Crystal & Space group & System & Functional & Remark & Result \\
\hline
rhombohedral Mg9 Sc2 Sr1 & No. 166 & - & ML-r2SCAN & - & maximum Drude plasma frequency 3.87 eV \\
orthorhombic C$_{7}$H$_{6}$CuO$_{4}$ & No. 63 & - & ML-r²SCAN+rVV10 & - & relative change in magnetic moment per unit volumetric strain, (dM/M)/(dV/V) 0.04 \\
hexagonal Gd1 Mg1 Zn1 & No. 186 & - & ML-r2SCAN & - & optical absorption per unit volume of a small spherical particle in water between 400 and 700 nm 19.9 μm²/μm³ \\
Sr2IBrClF & Pnma & - & ML-r²SCAN+rVV10 and r²SCAN & - & mean longitudinal optical phonon energy 24.3 meV \\
trigonal Ag1 C6 Fe1 La1 N6 & No. 163 & (10$\bar{1}$1)-oriented surface, from the bulk band edges & ML-HSE06 & - & electron affinity (EA) 2.05 eV \\
orthorhombic CaBi$_{2}$Ta$_{2}$O$_{9}$ & - & Pb$_{\mathrm{Bi}}$ defect, at the defect's most favorable μ limit & ML-r²SCAN with HSE06 band edges & further charges may be stable & formation energy in the 0 charge state with the Fermi level at the valence band maximum 1.15 eV \\
monoclinic Be15 Co2 H2 Ni13 O32 & No. 8 & - & ML-r²SCAN+U & - & mass per unit volume 4.98 g/cc \\
tetragonal P1 Rh2 Si1 Sr1 & No. 107 & - & ML-r2SCAN & - & C$_{11}$ 214 GPa \\
rhombohedral In1 Mg4 Ni3 & No. 160 & - & ML-r2SCAN & - & interband part of Im ε(ω) at a photon energy of 1.25 eV 18.5 \\
monoclinic P1 Ru1 S1 & No. 14 & - & ML-r2SCAN & - & centroid of the phonon DOS 308 cm⁻¹ \\
tetragonal Pt3 Sc1 Te2 & No. 123 & - & ML-r2SCAN & - & C$_{66}$ 43.0 GPa \\
CuNiSbS3 & P212121 & - & ML-r²SCAN with spin–orbit coupling & - & spin-splitting coefficient α$_{VB}$ 0.1497 eV Å \\